These calculated values have been blurred a little, so none is exact

Crystal & Symmetry & Case & Functional & Remark & Result \\
\hline
m-HfO2 & - & C_O–H_i center & approximate HSE06 & - & binding energy (positive if they attract) (C_O(-2) + H_i(+1) → C_O–H_i(-1)) 2.06 eV \\
4H-SiC & - & P_Si–C_i center & approximate HSE06 & - & transition level above valence band (+3/+2) 0.65 eV \\
zinc-blende GaP & F-43m & Zn on Ga's site next to a vacancy of Ga & approximate HSE06 & the host may rearrange around Zn_Ga–v_Ga(-2); Zn_Ga–v_Ga can rearrange into a lower defect; v_Ga can rearrange into a lower defect & binding energy (positive if they attract) (Zn_Ga(-1) + v_Ga(-1) → Zn_Ga–v_Ga(-2)) 0.14 eV \\
diamond-cubic Ge & Fd-3m & interstitial gold diffusion, charge state +1 & approximate HSE06 & - & migration barrier (in all three dimensions) 0.4 eV \\
ordered zinc-blende Si0.5Ge0.5 & F-43m & interstitial sodium diffusion, charge state +1 & approximate HSE06 & - & migration barrier (in all three dimensions) 0.62 eV \\
beta-Ga2O3 & C2/m & Li_Ga–Sn_Ga center & approximate HSE06 & - & binding energy (positive if they attract) (Li_Ga(-1) + Sn_Ga(+1) → Li_Ga–Sn_Ga(0)) 0.49 eV \\
zinc-blende InP & F-43m & interstitial argon diffusion, charge state 0 & approximate r²SCAN & - & migration barrier (in all three dimensions) 0.82 eV \\
fluorite-type CaF2 & Fm-3m & interstitial magnesium diffusion, charge state +2 & approximate HSE06 & - & migration barrier (in all three dimensions) 2.16 eV \\
baddeleyite (ZrO2) & - & Mg_Zr–Y_Zr center & approximate HSE06 & the host may rearrange around Mg_Zr–Y_Zr(+2); the host may rearrange around Mg_Zr(+1); the host may rearrange around Y_Zr(+1) & binding energy (positive if they attract) (Mg_Zr(+1) + Y_Zr(+1) → Mg_Zr–Y_Zr(+2)) 0.95 eV \\
rhombohedral LiTaO3 & R3c & interstitial carbon diffusion, charge state +4 & approximate r²SCAN & In r2SCAN a form with the displaced host atom further from the guest, or the host further rearranged, lies up to 0.2 eV below the lowest compact form & migration barrier (in all three dimensions) 1.19 eV \\
ZrSiO4 & I41/amd & V_Si center & approximate HSE06 & v_Si(0) can rearrange into a lower defect; the host may rearrange around v_Si(0); the host may rearrange around v_Si(-1); v_Si can rearrange into a lower defect & transition level above valence band (0/-1) 2.05 eV \\
h-BN & - & Si_B center & approximate HSE06 & - & transition level above valence band (+1/0) 3.55 eV \\
diamond-cubic C & Fd-3m & interstitial aluminum diffusion, charge state +3 & approximate r²SCAN & - & migration barrier (in all three dimensions) 1.56 eV \\
hexagonal GaN & - & Ca_Ga–P_N center & approximate HSE06 & Ca_Ga–P_N can rearrange into a lower defect & binding energy (positive if they attract) (Fermi level at the conduction band's bottom) -0.28 eV \\
wurtzite AlN & P63mc & Cd on Al's site & approximate HSE06 & - & transition level above valence band (0/-1) 1.72 eV \\
beta-Si3N4 & P63/m & B_Si–P_Si center & approximate HSE06 & - & binding energy (positive if they attract) (B_Si(-1) + P_Si(-1) → B_Si–P_Si(-2)) 0.1 eV \\
zinc-blende BAs & F-43m & interstitial gold diffusion, charge state +1 & approximate r²SCAN & - & migration barrier (in all three dimensions) 0.46 eV \\
2H-MoS2 & - & Nb_Mo–Se_S center & approximate HSE06 & - & binding energy (positive if they attract) (between neutral defects) 0.15 eV \\
α-quartz SiO2 & P3221 & Sn on Si's site next to a vacancy of O & approximate HSE06 & - & transition level above valence band (0/-1) 6.41 eV \\
rutile SnO2 & P42/mnm & interstitial tungsten diffusion, charge state +3, unpaired electrons: 1 & approximate HSE06 & r2SCAN's barrier changed by +0.36 eV from the smaller supercell to the larger, so it may not be converged in the cell's size; In r2SCAN, at the lowest form, a mostly filled level lies 0.40 eV above the host's conduction edge, so with that method's gap the defect may not hold this charge there & migration barrier (within the (0 0 1) plane) 1.87 eV \\
ordered Hf0.5Zr0.5O2 & Pc & Ti_Hf–H_i center, alloy in an ordered configuration & approximate HSE06 & - & transition level below conduction band (0/-2) 1.72 eV \\
bulk 2H-WS2 & P63/mmc & diffusion of the Cl_S-V_S complex, charge state +1 & approximate HSE06 & At the highest saddle the closed shell isn't the lowest electronic state & migration barrier (at least along [1 0 0]) 3.31 eV \\
zircon-type HfSiO4 & - & N_O–V_O center & approximate HSE06 & the host may rearrange around N_O–v_O(+7); N_O–v_O(+7) may not be converged; N_O(+5) may not be converged; the host may rearrange around N_O(+5) & binding energy (positive if they attract) (N_O(+5) + v_O(+2) → N_O–v_O(+7)) -2.33 eV \\
LaAlO3 & R-3c & In migration by the interstitial mechanism, rhombohedral, charge +3 & approximate r²SCAN & The lowest form distorts the whole of the smaller supercell, so paths through it had only the larger one's lighter search & migration barrier (in all three dimensions) 1.5 eV \\